Estimated by a model fitted to DFT

| Compound | Space group | System | Theory | Result |
|---|---|---|---|---|
| zinc-blende GaAs | - | Ba_Ga-In_Ga complex | ML-HSE06 | binding energy of the complex formed via Ba_Ga(0) + In_Ga(0) → Ba_Ga–In_Ga(0) 0.04 eV |
| wurtzite GaN | - | Y on Ga's site next to interstitial Li | ML-predicted HSE06 | binding energy for all-neutral constituents 0.11 eV |
| wurtzite AlN | - | H_i-N_i pair | ML-HSE06 | binding energy for E_F pinned at the valence band's top -0.83 eV |
| monoclinic ZrO2 | P21/c | W on the Zr sublattice and one Ti atom in place of a host Zr atom on neighbouring sites | ML-HSE06 | binding energy (positive if they attract) (Ti_Zr(-1) + W_Zr(-1) → Ti_Zr–W_Zr(-2)) -0.07 eV |